Estimates, from a fitted model

Columns: ML-estimated formation enthalpy [eV atom⁻¹]; ML-estimated bulk modulus B [GPa]
VCl4: -1.28 11.9
N₄Si₂₃: -0.10 100
CrAs₂: -0.22 121
V₀.₈₃Mo₀.₁₇O₂: -2.41 149
Ti4P5: -1.13 114
In(BrO₃)₃: -0.30 24.7
Ge₃P: -0.05 53
Ho₆RhClO₁₀: -3.40 144
Sr₂CrSb₃: -0.73 42.9
Te₃S₄: -0.01 15.6
Ga₀.₉₇Sb₀.₀₃: -0.05 60
Na3H4ICl6: -1.20 13.3
SrLuO2(ClO3): -2.18 65
Fe₂Te₃O₈: -1.30 41.0
NbSe: -0.78 142
VNi: -0.13 187